Estimates, from a fitted model

Table. ML-estimated highest phonon frequency [cm⁻¹].
Co₇O₁₂Sr, 677
NaLa₃ZnH₁₂, 1482
NaSZrN, 513
FeSi₂Ni₂, 440
Pmc21 NiAs2H4C6Br2, 3254
P-6m2 LiCuC2, 1947
Ni₂FeH₆, 1484
Ag₀.₀₀₀₃Cu₀.₀₂₉₇As₁.₉₄Te₂.₉₄, 196
SnSe₀.₉₆Br₀.₀₄, 169
InP₀.₄₄Sb₀.₅₆, 314
Ca(CO)₂, 1917
Zr9Nb2, 205
K2Hf6O13, 813
ZnAuF₆, 583
Rb₃Pr₃NbReO₁₅, 860
MnVO₄, 889